# Properties predicted by machine learning for possibly hypothetical materials (not first-principles results)

[ML-HSE] N18H13BrS (P-1): estimated energy gap = 4.81 eV
[ML-QSGW] Gd8Lu7ScO24 (P-1): estimated energy gap = 7.91 eV
[ML-HSE] Al11 Ge7 Ni8 Sc1 Y1 (F-43m, No. 216): estimated energy gap = 0.00 eV
[ML-HSE] Al1 Cu1 Mg1 O12 Sr6 (C2/m, No. 12): estimated energy gap = 1.75 eV
[ML-HSE] Ba1 O6 Ti1 Tl1 V1 (R3m, No. 160): estimated energy gap = 2.58 eV
[ML-HSE] Au1 Cu1 S2 (P3m1, No. 156): estimated energy gap = 0.00 eV
[ML-HSE] Cs3 In1 Pt2 Ra2 Se9 (P63/mmc, No. 194): estimated energy gap = 1.86 eV
[ML-HSE] HgInSeBr (P3m1): estimated energy gap = 1.61 eV
[ML-HSE] Ac4 Al3 Fe1 O12 (Im-3m, No. 229): estimated energy gap = 3.87 eV
[ML-HSE] Ba1 Pb1 S4 Sr2 (Fmm2, No. 42): estimated energy gap = 2.77 eV
[ML-HSE] F6 K1 Na1 Sn1 (Pna21, No. 33): estimated energy gap = 7.78 eV
[ML-HSE] Ba1 Bi1 Pd1 (Cmce, No. 64): estimated energy gap = 0.00 eV